Rough figures, taken from calculations and perturbed at random.

For a system consisting of diffusion of Ta-site Pd via Ta vacancies in cubic tantalum (Im-3m, bcc), the approximate r²SCAN vacancy formation energy is 3.3 eV.
For diffusion of W-site Ru via W vacancies in cubic tungsten (Im-3m, bcc), the vacancy formation energy at the approximate r²SCAN level of theory is 3.81 eV.
For diffusion of Ni-site In via Ni vacancies in cubic nickel (Fm-3m, fcc), the vacancy formation energy at the approximate r²SCAN level of theory is 1.27 eV.
If you need the vacancy formation energy for Cr migration by the vacancy mechanism in Mo (Im-3m, bcc, on Mo's site, paired with a vacancy of Mo), approximate r²SCAN gives 3.41 eV.
Estimated vacancy formation energy for Au migration by the vacancy mechanism in W (Im-3m, bcc, on W's site, paired with a vacancy of W) (approximate r²SCAN): 3.84 eV.
Approximate r²SCAN predicts the vacancy formation energy for diffusion of Cu-site Ge via Cu vacancies in cubic copper (Fm-3m, fcc) to be about 1.36 eV.
With the approximate r²SCAN functional, the vacancy formation energy for Pd migration by the vacancy mechanism in Al (Fm-3m, fcc, on Al's site, paired with a vacancy of Al) works out to about 0.6 eV.
For the vacancy formation energy of diffusion of Cu-site Ge via Cu vacancies in cubic copper (Fm-3m, fcc), approximate r²SCAN yields about 1.22 eV.
At the approximate r²SCAN level, the vacancy formation energy for diffusion of Ti-site Au via Ti vacancies in hexagonal titanium (P6$_{3}$/mmc, hcp) is about 2.4 eV.
At the approximate r²SCAN level, the vacancy formation energy for diffusion of Nb-site Ag via Nb vacancies in cubic niobium (Im-3m, bcc) is 2.79 eV.
We consider diffusion of Cu-site Au via Cu vacancies in cubic copper (Fm-3m, fcc), for which the approximate r²SCAN vacancy formation energy is 1.34 eV.
As for diffusion of Cu-site Ni via Cu vacancies in cubic copper (Fm-3m, fcc), the vacancy formation energy with approximate r²SCAN comes out at 1.37 eV.
